Machine-learning estimates, not calculations

ML-HSE06 hybrid DFT gives the complex formed by a Li interstitial and a Cl interstitial in silicon-I a binding energy of the complex (n-type limit, E_F = E_c, energy cost of separating the pair) of 0.68 eV.
ML-r2SCAN meta-GGA gives Ag interstitial migration in polar orthorhombic hafnium oxide (2+ charge state) a migration barrier of 1.78 eV.
estimated HSE06 hybrid DFT gives the complex formed by substitutional B on the Al site and substitutional As on the N site in wurtzite aluminum nitride a binding energy of the complex ((As_N–B_Al)^•• from As_N^•• + B_Al^×, energy cost of separating the pair) of 1.97 eV.
ML-r2SCAN meta-GGA predicts that vacancy-assisted diffusion of substitutional Si on N sites in WC-type tantalum nitride has a migration barrier of 5.17 eV.
estimated HSE06 hybrid DFT gives B on N's site next to Y on B's site in h-BN (space group P63/mmc) a binding energy of the complex ((B_N–Y_B)^• from B_N^× + Y_B^•, energy cost of separating the pair) of 2.3 eV.
ML-HSE06 hybrid DFT predicts that the complex formed by substitutional Sn on the Zn site and substitutional Ba on the Zn site in zinc blende ZnS has a binding energy of the complex (neutral pair from neutral constituents, energy cost of separating the pair) of 0.14 eV.
surrogate HSE06 hybrid DFT gives the complex formed by a K interstitial and substitutional Sb on the Si site in α-quartz silica a binding energy of the complex ((Sb_Si–K_i)^× from Sb_Si′ + K_i^•, energy cost of separating the pair) of 1.73 eV.
ML-estimated r2SCAN meta-GGA predicts that Sb interstitial migration in bulk 2H-tungsten disulfide (1+ charge state) has a migration barrier of 1.06 eV.
ML-estimated HSE06 hybrid DFT predicts that the complex formed by substitutional Mg on the Ga site and substitutional Ba on the Ga site in zinc blende gallium phosphide has a binding energy of the complex ((Ba_Ga–Mg_Ga)′ from Ba_Ga^× + Mg_Ga′, energy cost of separating the pair) of 0.21 eV.
ML-predicted r2SCAN meta-GGA gives vacancy-assisted diffusion of substitutional P on O sites in wurtzite zinc oxide (1+ charge state) a migration barrier of 1.73 eV.
ML-estimated HSE06 hybrid DFT gives Ca on La's site next to Cl on O's site in hexagonal La2O3 (space group P-3m1) a binding energy of the complex ((Ca_La–Cl_O)^× from Ca_La′ + Cl_O^•, energy cost of separating the pair) of 0.66 eV.
surrogate HSE06 hybrid DFT gives As on O's site next to Sc on Sn's site in rutile SnO2 (space group P42/mnm) (remark: shallow levels aren't counted) a charge-state transition level (2+/0) referenced to the VBM of 2.02 eV.